Ta-Cd-Pd-Ru compound Ta3Cd4Pd2Ru3 (space group P6/mmm)
functional: ML-DFT-r2SCAN
CIELAB lightness L*: 78.8

C11H19Cl4O4P (space group P-1)
functional: ML-r2SCAN with spin–orbit coupling
linear-in-k valence-band spin-splitting parameter: 0.0000 eV Å

NbCrO4 (niobium chromium oxide) (space group P-1)
functional: ML-DFT-r2SCAN
estimated smallest direct gap: 1.89 eV

ScPt4Sn4Ge2 (space group I-42m)
functional: ML-DFT-r2SCAN
C44: 27.7 GPa

Ra4Ta2Mn2Ru3O16 (space group P1)
functional: ML-DFT-r2SCAN
imaginary part of the dielectric constant at a wavelength of 633 nm: 2.3

LaGaSe2 (lanthanum gallium selenide) (space group Cm)
functional: ML-r2SCAN+rVV10
C33: 115 GPa

InNO (space group R-3m)
functional: ML-r2SCAN+rVV10
mean vibrational frequency: 383 cm⁻¹

C26H26Cl4P2W (space group P-1)
functional: ML-r2SCAN with spin–orbit coupling
conduction-band spin splitting: 0.0 meV

Sr2BiWO6 (strontium bismuth tungsten oxide) (space group I4/mmm)
functional: ML-r2SCAN+U
phonon free energy at 298 K: 7 meV per atom

CsCa2Zn2SbAs2 (space group Cmc21)
functional: ML-r2SCAN+rVV10
estimated slope of Eg versus the natural logarithm of volume: 0.41 eV

Cr-Mn-Cu compound CrMnCu6 (space group P4/mmm)
functional: ML-DFT-r2SCAN
D(EF): 0.353 per eV per atom

ScIrSn2 (space group Cmcm)
functional: ML-DFT-r2SCAN
lowest energy among non-FM spin configurations, referenced to FM: -1 meV per magnetic atom

SrNa2I2 (space group C2/m)
functional: ML-r2SCAN+rVV10 shifted to the HSE06 gap
photon energy at which the direct absorption coefficient reaches 1 μm⁻¹: 1.31 eV

GaLaO3 (gallium lanthanum oxide) (space group R3m)
functional: ML-DFT-r2SCAN
phonon free energy at 100 K: 56.3 meV per atom

Cr2BiMo3O9 (chromium bismuth molybdenum oxide) (space group P2_1)
functional: ML-r2SCAN+U
Young's modulus (Y): 200 GPa

Sc2Au5Al (space group Pbam)
functional: ML-DFT-r2SCAN
ρ × λ (worst axis): 18.3 ×10⁻¹⁶ Ω m²